Q: What does ML-r²SCAN+rVV10 on a learned potential's paths give for Ge hopping between interstitial positions in GeSb<sub>4</sub>O<sub>7</sub> (No. 164) (ion charge: 2, path: the easiest)?
A: The activation barrier for hopping is 0.75 eV.

Q: What does ML-r²SCAN on a learned potential's paths give for Sr diffusion via vacancies in strontium monoxide (No. 225) (ion charge: 2, path: the easiest)?
A: The activation barrier for hopping is 1.79 eV.

Task: estimate the ML-r²SCAN on a learned potential's paths result for Sc migration by the vacancy mechanism in ScV5C6 (C2/m) (path: the easiest).
Answer: activation barrier for hopping 2.79 eV

Task: estimate the ML-r²SCAN on a learned potential's paths result for Cs diffusion via vacancies in intermetallic Cs<sub>3</sub>KAu<sub>4</sub> (No. 47) (ion charge: 2, path: the easiest).
Answer: activation barrier for hopping 0.46 eV